Machine-learning estimates, not calculations

Crystal  Symmetry  System  Theory  Result
2H-AlN  -  Fe on Al's site next to Zr on Al's site  estimated HSE06  binding energy (attraction positive) for Fe_Al(0) + Zr_Al(+1) → Fe_Al–Zr_Al(+1) 0.09 eV
InGaZnO4  P2/m  substitutional Ge on the In site and the Ca-on-Ga substitution side by side, an ordered alloy  ML-HSE06  binding energy (positive if they attract) (Ca_Ga(-1) + Ge_In(+1) → Ca_Ga–Ge_In(0)) 0.49 eV